Approximate values from a learned model for real and hypothetical materials.

Calculations on RaV2O(PO4)2 (Pnma) with ML-r2SCAN+U yield a zero point energy of 86 meV/atom.
With ML-r2SCAN, we obtain for Ba4CaMg3 (Pmmm) a transverse sound speed of 1.69 km/s.
With ML-r2SCAN+rVV10, we obtain for Pm-3m FeNi3(110) on P42/mnm ZnF2(100) an interface dipole of -1.55 eV.
Calculations on Ba2ScNbN4 (Pmn21) with ML-r2SCAN yield a gap slope with pressure of 7 meV/GPa.
Calculations on BaCa2Sn3Sb3P3 (C2/c) with ML-r2SCAN yield a predicted least direct gap of 0.70 eV.
Calculations on In$_{2}$AsTe (R-3m, No. 166) with ML-r2SCAN+rVV10 yield a resistivity times mean free path along best axis of 14.7 ×10⁻¹⁶ Ω m².
Calculations on BaNaPO$_{4}$ (Cmcm, No. 63) with ML-r2SCAN yield a highest longitudinal phonon frequency at gamma of 1111 cm-1.
With ML-r2SCAN, we obtain for Nb$_{11}$Ba$_{3}$ (Immm, No. 71) a resistivity times mean free path along best axis of 14.1 ×10⁻¹⁶ Ω m².
With ML-r2SCAN+rVV10, we obtain for Bi$_{2}$ZrBr$_{5}$ (C2/m, No. 12) a cohesive energy with spin-orbit coupling of 3.12 eV/atom.
Calculations on Ba7LaDy2InIr2 (No. 127) with ML-r2SCAN yield a longitudinal sound speed of 2.51 km/s.
With ML-r2SCAN, we obtain for BiInRuO6 (P-31c) a Curie Weiss temperature of 77 K.
With ML-vdW-DF3-opt2, we obtain for Sc$_{2}$SrO$_{8}$Se$_{2}$ (P-4m2, No. 115) a magnetic moment of 0.000 μB/atom.